Estimates for ideal, clean interfaces

Task: estimate the surrogate r2SCAN+rVV10 result for a Pm-3m LiTl(100)/Pmc2₁ AlInN₂(010) [wurtzite (10-10)] stack (remark: this method failed a lab check: work of separation).
Answer: work of separation per unit area 1.93 J m-2

Q: What does surrogate r2SCAN+rVV10 give for P63/mmc Mg(0001) on C2/m In2Si2O7(110) (remark: this method failed a lab check: work of separation)?
A: The work of separation per unit area is 1.85 J m-2.